Crystal	Space group	Case	Theory	Work function [eV]
Fe2Co3Be	Cmmm	(110) surface plane	ML-r2SCAN meta-GGA	4.33
HfTiO2	P4/mmm	(210) surface	ML-r2SCAN meta-GGA	2.99